Formula & Symmetry & Case & Theory & Remark & Result \\
\hline
In4Mn & Im-3m, #229 & (110) face & ML-r2SCAN meta-GGA & - & adsorption energy of H by r2SCAN -0.2 eV \\
ClLaPr2Te4 & P3m1, #156 & - & ML-optB86b-vdW & - & formation energy -1.7 eV/atom \\
Cu3La3Ni2 & Cmcm, #63 & - & ML-r2SCAN+rVV10 & - & shear modulus 15 GPa \\
PbZrxTi1−xO3 (x = 0.25)/LaxY1−xScO3 (x = 0.5) heterojunction on SrZr0.75Ge0.25O3(001) & - & - & an ML model of a dielectric-dependent hybrid+SOC & this method failed a lab check & hole barrier from the first layer into the second 1.0 eV \\
P2Se3Y4 & R3, #146 & - & ML-r2SCAN meta-GGA & - & formation energy -2.0 eV/atom \\
SrPdH3 & C2/c & (001) surface & ML-r2SCAN+rVV10 & - & ionization potential 4.2 eV \\
CGe3Sc & Pm-3m, #221 & - & ML-r2SCAN meta-GGA & without LO-TO splitting & highest zone-center phonon 548 cm-1 \\
C12H11I2N2ORh & P-1, #2 & - & ML-r2SCAN+rVV10 & - & hole mass 6 m_e \\
film of Hf2Ni on Ga2AsP (110) & - & - & ML-r2SCAN meta-GGA & - & interface energy -0.1 J/m² \\
Bi2GaRu3Sc3 & P-62m, #189 & - & ML-r2SCAN meta-GGA & - & bulk modulus 126 GPa \\
Ni2P6Sr & C2/m, #12 & - & ML-r2SCAN+rVV10 & - & bulk modulus 87 GPa \\
bilayer CoNiTe4 & - & - & ML-r2SCAN+rVV10 & this method failed a lab check & work of separation 0.71 J/m² \\